Surrogate-model predictions for possibly hypothetical materials

ML-r²SCAN gives K4CaF6 in R-3c an ab-plane effective electron mass of 0.60 m_e. ML-r2SCAN+U gives CaCo(PO4)2 in R-3 an ab-plane effective electron mass of 11.0 m_e. ML-r2SCAN+U predicts that LiCoFeF6 in P-31c has an ab-plane effective electron mass of 32 m_e. ML-r2SCAN+U predicts that FeMg₂O₆P in R3 has an ab-plane effective electron mass of 12.9 m_e. ML-r²SCAN gives BaBiCd₃F₁₂Li in P4̄ an ab-plane effective electron mass of 1.91 m_e. ML-r2SCAN+U predicts that Ag₂CsFeO₈V₂ in P3̄ has an ab-plane effective electron mass of 3.9 m_e. ML-r2SCAN+rVV10 gives C4H6CdN8 in I41/a an ab-plane effective electron mass of 2.23 m_e. ML-r2SCAN+rVV10 predicts that Cl₄FK₂Sc in P4/mmm has an ab-plane effective electron mass of 2.26 m_e.